At the ML-r2SCAN level, CsScS2 [I-42d] shows a maximum longitudinal piezoelectric stress coefficient of 0.12 C/m2.
According to ML-r2SCAN and HSE06, cubic CoInCr4S8 [F-43m] has a maximum longitudinal piezoelectric stress coefficient of 0.13 C/m2.
At the ML-r2SCAN level, monoclinic Rb5Sb2O10 [Cc] shows a maximum longitudinal piezoelectric stress coefficient of 0.21 C/m2.
At the ML-r2SCAN level, tetragonal Zn4GaSbSe8 [P-4] shows a maximum longitudinal piezoelectric stress coefficient of 0.16 C/m2.
According to ML-r2SCAN+U and HSE06, tetragonal NiTiBiO6 [P4_2nm] has a maximum longitudinal piezoelectric stress coefficient of 0.71 C/m2.
According to ML-r2SCAN, monoclinic KGaGeS4 [P2_1] has a maximum longitudinal piezoelectric stress coefficient of 0.22 C/m2.
At the ML-r2SCAN+rVV10 and r2SCAN level, orthorhombic BaSrZnP2 [Cmc2_1] shows a maximum longitudinal piezoelectric stress coefficient of 1.26 C/m2.
According to ML-r2SCAN, orthorhombic LaBTe3 [Pna2_1] has a maximum longitudinal piezoelectric stress coefficient of 0.27 C/m2.
At the ML-r2SCAN level, tetragonal MgZnSi2As4 [I-4] shows a maximum longitudinal piezoelectric stress coefficient of 0.06 C/m2.
According to ML-r2SCAN+rVV10 and r2SCAN, monoclinic Ag2Ga2Te3Se [C2] has a maximum longitudinal piezoelectric stress coefficient of 0.14 C/m2.
According to ML-r2SCAN+rVV10 and r2SCAN, tetragonal MgHg2ZnTe4 [I-4] has a maximum longitudinal piezoelectric stress coefficient of 0.07 C/m2.
At the ML-r2SCAN level, triclinic SrAlSi5O2N7 [P1] shows a maximum longitudinal piezoelectric stress coefficient of 1.72 C/m2.
At the ML-r2SCAN level, monoclinic Cs2Na3Si10As15 [Cc] shows a maximum longitudinal piezoelectric stress coefficient of 0.20 C/m2.
According to ML-r2SCAN, monoclinic FrHTeOF4 [P2_1] has a maximum longitudinal piezoelectric stress coefficient of 0.16 C/m2.
According to ML-r2SCAN+rVV10 and r2SCAN, tetragonal CuAlGeTe4 [I-4] has a maximum longitudinal piezoelectric stress coefficient of 0.11 C/m2.
At the ML-r2SCAN level, tetragonal LaInGa2Ni4S8 [P-42m] shows a maximum longitudinal piezoelectric stress coefficient of 0.31 C/m2.